Rough figures, taken from calculations and perturbed at random.

The approximate dielectric-dependent hybrid+SOC conduction band offset of K0.5Na0.5Ta0.25Nb0.75O3 with respect to YScO3 for the YScO3/K0.5Na0.5Ta0.25Nb0.75O3 interface, coherently strained to (001)-oriented YScO3 (remark: this method failed a lab check: barrier for electrons) is -3.49 eV.
The approximate r2SCAN+rVV10 with HSE06 band edges value of the valence band offset of BiAlO3 with respect to Cu3TaS4 for rhombohedral BiAlO3(11-20)/cubic Cu3TaS4(110) is about -1.7 eV.
The predicted ΔE relative to the closest pair (lowest found, q = +2, d = 3.86 Å) for Cl_{O}–Ge_{Al} in corundum (Al2O3), using approximate DFT-r2SCAN, is about 0.0 eV.
The approximate DFT-r2SCAN number for the ΔE relative to the closest pair (lowest found, q = -2, d = 3.88 Å) of La on Zr's site next to N on O's site in monoclinic ZrO2 (P21/c) is about -0.20 eV.
In approximate DFT-HSE06, the (2-/-) CTL below the CBM associated with Ge on Si's site next to a vacancy of Si in beta-Si3N4 (P63/m) (remark: Ge_Si–v_Si can rearrange into a lower defect) is about 4.15 eV.
Next is diffusion of the Zr_{W}-Va_{W} complex in cubic W (Im-3m, no. 229, bcc), where approximate DFT-r2SCAN puts the vacancy formation energy (VFE) at about 4.0 eV.
Our approximate DFT-r2SCAN estimate of the metastable (2+/3+) CTL above the VBM for C_{N}–Y_{Al} in wurtzite AlN (P6_3mc, no. 186) is -0.22 eV.
Our approximate DFT-HSE06 estimate of the pair binding energy (Fermi level at the host's own trapped hole's level, energy released on pairing) for Si on Ga's site next to Sn on Ga's site in β-Ga2O3 (C2/m) is about -0.2 eV.
Turning to Si migration by the vacancy mechanism in Cu (Fm-3m, fcc, on Cu's site, paired with a vacancy of Cu), the approximate DFT-r2SCAN maximum E_saddle among steps that move the dopant amounts to about 1.02 eV.
The approximate DFT-r2SCAN value of the migration barrier along [0 0 1] for Sb_{i} diffusion in monoclinic ordered Hf0.5Zr0.5O2 (Pc, no. 7, ordered ferroelectric, -1 charge state) (remark: In r2SCAN a form with the displaced host atom further from the guest, or the host further rearranged, lies up to 0.4 eV below the lowest compact form) is 0.71 eV.
In approximate DFT-HSE06, the migration barrier along [0 1 0] associated with Li_{i} diffusion in monoclinic Ga2O3 (C2/m, no. 12, β-phase, +1 charge state) is about 0.1 eV.
